ML estimates for materials that may not exist (not calculations).

At the ML-r²SCAN level, CdTiO3 (Pnma) shows a bulk modulus K of 203 GPa. According to ML-r²SCAN, Ca2MgZn5 (Cmcm) has a bulk modulus K of 48.7 GPa.